Predictions of a model fitted to DFT (not calculations).

Calculations on MnAgTlBr4 (P21/m, No. 11) with ML-r²SCAN+U+rVV10 yield a mean electron effective mass of 0.54 electron masses. Calculations on a neutral vacancy on the O sublattice in Mo6SnO8 (R-3, No. 148) (O-rich) with ML-r2SCAN yield a formation energy of 4.13 eV. With ML-r²SCAN+rVV10, we obtain for the NaBr (100) [Fm-3m]/LaScO3 (100) [Pnma] interface (remark: this method failed a lab check) a work of separation of 0.58 J/m². Calculations on monolayer MoS2 on V(110) with ML-r²SCAN+rVV10 with HSE06 band edges (remark: this method failed a lab check) yield an electron barrier of 0.90 eV.